Surrogate-model predictions

Im-3m Cr(110) on Fm-3m Ag(111) was studied in ML-predicted r2SCAN+rVV10, where its ideal work of separation (W$_{sep}$) equals 2.93 J/m². Within ML-predicted r2SCAN+rVV10, the Rh(001)–Y$_{2}$Si$_{2}$O$_{7}$(110) interface (remark: this method failed a lab check: a work of adhesion's change between two substrates) is found to have a separation work of 1.34 J/m². the Na(110)–BaWO$_{4}$(001) interface was studied in ML-predicted r2SCAN+rVV10 (remark: this method failed a lab check: a work of adhesion's change between two substrates), where its separation work equals 0.47 J/m². rhombohedral BaTiF$_{6}$(11$\bar{2}$0) with a hexagonal Ho(0001) overlayer was studied in ML-predicted r2SCAN+rVV10 (remark: this method failed a lab check: work of separation), where its ideal work of separation (W$_{sep}$) equals 1.86 J/m². Within ML-predicted r2SCAN+rVV10, cubic Cs$_{2}$PbCl$_{6}$(100) with a cubic LaSb(100) overlayer (remark: this method failed a lab check: work of separation) is found to have an ideal work of separation (W$_{sep}$) of 0.23 J/m². Within ML-predicted r2SCAN+rVV10, cubic Ta(100) with an orthorhombic ZrSi(001) overlayer is found to have an ideal work of separation (W$_{sep}$) of 3.36 J/m². tetragonal Ni$_{3}$P(100) with a tetragonal TaMoN(001) overlayer was studied in ML-predicted r2SCAN+rVV10, where its ideal work of separation (W$_{sep}$) equals 2.44 J/m². TiSi$_{2}$(021) (Cmcm) with a cubic Th(110) overlayer was studied in ML-predicted r2SCAN+rVV10, where its ideal work of separation (W$_{sep}$) equals 2.88 J/m². Within ML-predicted r2SCAN+rVV10, Cmcm Zr3AlN(021) on Pm-3m Ti3InN(100) is found to have an ideal work of separation (W$_{sep}$) of 3.6 J/m². Within ML-predicted r2SCAN+rVV10, rhombohedral AgInO$_{2}$(01$\bar{1}$2) with a cubic ThN(111) overlayer (remark: this method failed a lab check: work of separation) is found to have an ideal work of separation (W$_{sep}$) of 4.55 J/m². trigonal CaCd$_{2}$P$_{2}$(0001) with a tetragonal NbGa$_{3}$(112) overlayer was studied in ML-predicted r2SCAN+rVV10 (remark: this method failed a lab check: work of separation), where its ideal work of separation (W$_{sep}$) equals 1.25 J/m². orthorhombic AgCuS(010) with a cubic Si(110) overlayer was studied in ML-predicted r2SCAN+rVV10, where its ideal work of separation (W$_{sep}$) equals 1.88 J/m². Within ML-predicted r2SCAN+rVV10, Sc(0001) on PdCoO2(01−12) (delafossite structure) (remark: this method has passed no lab check, and failed one on pairs that react) is found to have a separation work of 4.17 J/m². orthorhombic InPO$_{4}$(011) with a cubic Nb(110) overlayer was studied in ML-predicted r2SCAN+rVV10 (remark: this method failed a lab check: work of separation), where its ideal work of separation (W$_{sep}$) equals 2.61 J/m². hexagonal MnAs(10$\bar{1}$0) with a cubic ThP(100) overlayer was studied in ML-predicted r2SCAN+rVV10, where its ideal work of separation (W$_{sep}$) equals 1.27 J/m². Within ML-predicted r2SCAN+rVV10, hexagonal Nb$_{3}$S$_{4}$(11$\bar{2}$0) with a hexagonal Co(0001) overlayer is found to have an ideal work of separation (W$_{sep}$) of 1.94 J/m². P4/mmm Sr2Nb5O9(001) on R-3m RbDyO2(0001) was studied in ML-predicted r2SCAN+rVV10 (remark: this method failed a lab check: work of separation), where its ideal work of separation (W$_{sep}$) equals 0.39 J/m². Within ML-predicted r2SCAN+rVV10, cubic ZnS(110) with a trigonal SnSe$_{2}$(0001) overlayer is found to have an ideal work of separation (W$_{sep}$) of 0.21 J/m². Within ML-predicted r2SCAN+rVV10, C2/m AlNbO4(110) on Cc Cu2SiS3(010) is found to have an ideal work of separation (W$_{sep}$) of 1.15 J/m². Within ML-predicted r2SCAN+rVV10, rhombohedral Bi$_{2}$Se$_{3}$(0001) with a cubic CoAl(110) overlayer (remark: this method failed a lab check: work of separation) is found to have an ideal work of separation (W$_{sep}$) of 1.14 J/m². cubic Al(111) with a hexagonal Ti$_{3}$Se$_{4}$(10$\bar{1}$0) overlayer was studied in ML-predicted r2SCAN+rVV10, where its ideal work of separation (W$_{sep}$) equals 1.29 J/m². Within ML-predicted r2SCAN+rVV10, the Mo(110)–BiOCl(001) interface (remark: this method failed a lab check: a work of adhesion's change between two substrates) is found to have a separation work of 0.77 J/m². Within ML-predicted r2SCAN+rVV10, P-62m TaN(11-20) on I41/amd Mg2NF(001) (remark: this method failed a lab check: work of separation) is found to have an ideal work of separation (W$_{sep}$) of 2.06 J/m². Within ML-predicted r2SCAN+rVV10, P42/mnm V8N(100) on Im-3m Na(100) is found to have an ideal work of separation (W$_{sep}$) of 1.37 J/m².